{"formula": "In0.5625Al0.0625Ga0.375As/Al0.6875Ga0.3125As0.5625P0.4375 interface, pseudomorphic on InP(001)", "xc": "ML-HSE06 + SOC", "remark": "this method failed a lab check", "ΔEc (Al0.6875Ga0.3125As0.5625P0.4375 relative to In0.5625Al0.0625Ga0.375As) [eV]": 0.5}
{"formula": "In0.875Al0.125As0.625P0.375/GaSb interface, pseudomorphic on Hg0.3125Mg0.6875Se(001)", "xc": "ML-HSE06 + SOC", "remark": "this method failed a lab check", "ΔEc (GaSb relative to In0.875Al0.125As0.625P0.375) [eV]": 0.7}
{"formula": "In0.1875Ga0.8125N/InN on Al0.1875Ga0.8125N(10−10)", "xc": "ML-HSE06 + SOC", "remark": "this method failed a lab check", "ΔEc (InN relative to In0.1875Ga0.8125N) [eV]": -0.8}
{"formula": "In0.5625Ga0.4375As/In0.375Al0.625As0.625P0.375 interface, pseudomorphic on GaSb(001)", "xc": "ML-HSE06 + SOC", "remark": "this method failed a lab check", "ΔEc (In0.375Al0.625As0.625P0.375 relative to In0.5625Ga0.4375As) [eV]": 0.8}
{"formula": "ZnSe/Si0.25Ge0.71875Sn0.03125 on GaAs(110)", "xc": "ML-HSE06 + SOC", "remark": "this method failed a lab check", "ΔEc (Si0.25Ge0.71875Sn0.03125 relative to ZnSe) [eV]": 0.0}
{"formula": "In0.5Al0.4375Ga0.0625As/Al0.75Ga0.25Sb interface, pseudomorphic on GaSb(001)", "xc": "ML-HSE06 + SOC", "remark": "this method failed a lab check", "ΔEc (Al0.75Ga0.25Sb relative to In0.5Al0.4375Ga0.0625As) [eV]": 0.9}
{"formula": "AlP/Al0.25Ga0.75P interface, pseudomorphic on GaAs(110)", "xc": "ML-HSE06 + SOC", "remark": "this method failed a lab check", "ΔEc (Al0.25Ga0.75P relative to AlP) [eV]": 0.3}
{"formula": "Si0.34375Ge0.65625/Al0.6875Ga0.3125As0.5P0.5 interface, pseudomorphic on Si0.375Ge0.625(001)", "xc": "ML-HSE06 + SOC", "remark": "this method failed a lab check", "ΔEc (Al0.6875Ga0.3125As0.5P0.5 relative to Si0.34375Ge0.65625) [eV]": -0.1}
{"formula": "In0.9375Ga0.0625As/In0.1875Al0.8125As0.5Sb0.5 interface, pseudomorphic on GaAs(001)", "xc": "ML-HSE06 + SOC", "remark": "this method failed a lab check", "ΔEc (In0.1875Al0.8125As0.5Sb0.5 relative to In0.9375Ga0.0625As) [eV]": 0.7}
{"formula": "Hg0.25Cd0.75Se/Al0.6875Ga0.3125Sb interface, pseudomorphic on In0.125Al0.875Sb(110)", "xc": "ML-HSE06 + SOC", "remark": "this method failed a lab check", "ΔEc (Al0.6875Ga0.3125Sb relative to Hg0.25Cd0.75Se) [eV]": 1.5}
{"formula": "In0.1875Al0.8125As0.25Sb0.75/AlSb on AlSb(001)", "xc": "ML-HSE06 + SOC", "remark": "this method failed a lab check", "ΔEc (AlSb relative to In0.1875Al0.8125As0.25Sb0.75) [eV]": 0.1}
{"formula": "In0.3125Al0.1875Ga0.5N/In0.25Al0.75N interface, pseudomorphic on Al0.625Ga0.375N(0001)", "xc": "ML-HSE06 + SOC", "remark": "this method failed a lab check", "ΔEc (In0.25Al0.75N relative to In0.3125Al0.1875Ga0.5N) [eV]": 0.7}
{"formula": "Zn0.0625Mg0.9375S0.875Se0.125/Hg0.1875Mg0.8125S interface, pseudomorphic on InP(001)", "xc": "ML-HSE06 + SOC", "remark": "this method failed a lab check", "ΔEc (Hg0.1875Mg0.8125S relative to Zn0.0625Mg0.9375S0.875Se0.125) [eV]": -0.8}
{"formula": "In0.4375Ga0.5625Sb/In0.0625Al0.9375As0.375Sb0.625 interface, pseudomorphic on In0.25Al0.75Sb(001)", "xc": "ML-HSE06 + SOC", "remark": "this method failed a lab check", "ΔEc (In0.0625Al0.9375As0.375Sb0.625 relative to In0.4375Ga0.5625Sb) [eV]": 0.4}
{"formula": "In0.125Al0.5Ga0.375As/In0.5625Ga0.4375As interface, pseudomorphic on In0.375Al0.625As(001)", "xc": "ML-HSE06 + SOC", "remark": "this method failed a lab check", "ΔEc (In0.5625Ga0.4375As relative to In0.125Al0.5Ga0.375As) [eV]": -0.7}
{"formula": "In0.8125Al0.1875As0.1875Sb0.8125/In0.4375Al0.5625Sb on InSb(001)", "xc": "ML-HSE06 + SOC", "remark": "this method failed a lab check", "ΔEc (In0.4375Al0.5625Sb relative to In0.8125Al0.1875As0.1875Sb0.8125) [eV]": 0.6}
{"formula": "In0.1875Al0.625Ga0.1875N/Al0.375Ga0.625N on Al0.1875Ga0.8125N(10−10)", "xc": "ML-HSE06 + SOC", "remark": "this method failed a lab check", "ΔEc (Al0.375Ga0.625N relative to In0.1875Al0.625Ga0.1875N) [eV]": 0.3}
{"formula": "Ge/In0.625Al0.1875Ga0.1875P interface, pseudomorphic on Ge(110)", "xc": "ML-HSE06 + SOC", "remark": "this method failed a lab check", "ΔEc (In0.625Al0.1875Ga0.1875P relative to Ge) [eV]": 0.2}
{"formula": "In0.625Ga0.375As0.0625P0.9375/In0.25Ga0.75As0.125P0.875 interface, pseudomorphic on In0.75Al0.25As(001)", "xc": "ML-HSE06 + SOC", "remark": "this method failed a lab check", "ΔEc (In0.25Ga0.75As0.125P0.875 relative to In0.625Ga0.375As0.0625P0.9375) [eV]": 0.1}
{"formula": "GaAs0.3125Sb0.6875/In0.8125Al0.1875As0.875P0.125 interface, pseudomorphic on In0.4375Al0.5625As(001)", "xc": "ML-HSE06 + SOC", "remark": "this method failed a lab check", "ΔEc (In0.8125Al0.1875As0.875P0.125 relative to GaAs0.3125Sb0.6875) [eV]": -0.5}
{"formula": "AlAs/In0.25Ga0.75P on InP(001)", "xc": "ML-HSE06 + SOC", "remark": "this method failed a lab check", "ΔEc (In0.25Ga0.75P relative to AlAs) [eV]": -0.1}
{"formula": "Cd0.0625Mg0.9375Se0.75Te0.25/Hg0.6875Cd0.3125Se interface, pseudomorphic on GaSb(001)", "xc": "ML-HSE06 + SOC", "remark": "this method failed a lab check", "ΔEc (Hg0.6875Cd0.3125Se relative to Cd0.0625Mg0.9375Se0.75Te0.25) [eV]": -1.6}
{"formula": "In0.1875Al0.75Ga0.0625N/In0.375Al0.625N interface, pseudomorphic on In0.045Ga0.955N(0001)", "xc": "ML-HSE06 + SOC", "remark": "this method failed a lab check", "ΔEc (In0.375Al0.625N relative to In0.1875Al0.75Ga0.0625N) [eV]": -0.7}
{"formula": "In0.1875Ga0.8125As0.5P0.5/Hg0.375Zn0.625S0.6875Se0.3125 interface, pseudomorphic on ZnSe0.9375Te0.0625(001)", "xc": "ML-HSE06 + SOC", "remark": "this method failed a lab check", "ΔEc (Hg0.375Zn0.625S0.6875Se0.3125 relative to In0.1875Ga0.8125As0.5P0.5) [eV]": -0.6}